ML estimates for materials that may not exist (not first-principles results).

glassy Ge₁₂S₁₁Se₅₆Si₂₁; ML-r²SCAN+rVV10 (remark: a learned potential made the glass); E_form: -0.35 eV per atom
ZrLuS₂ (#166); ML-r2SCAN meta-GGA (remark: without LO-TO splitting); highest-frequency Γ mode without LO–TO splitting: 321 1/cm
V₂Sc₄Ge₃C₃ (#15); ML-r2SCAN meta-GGA; predicted energy band gap: 0.00 eV
V₆TlYO₁₈ (#11); ML-HSE06 with spin-orbit coupling where it matters, over all directions; electron effective mass: 2.63 m_0
Cd₃SrO₄ (#36), N-for-O substitution; ML-HSE06 hybrid DFT (remark: further charges may be stable); trap level Et − Ev (0/+): 0.66 eV
ErZn2 (P63/mmc); ML-r2SCAN meta-GGA; shear elastic modulus: 48.0 GPa
BaAl4VGa9Ni9 (R-3m); ML-r2SCAN meta-GGA; predicted energy band gap: 0.00 eV
Ni2Sc2O7 (Fd-3m), Ni on Sc's site; ML-r²SCAN with HSE06 band edges (remark: further charges may be stable); acceptor ionization energy (-/0): 1.43 eV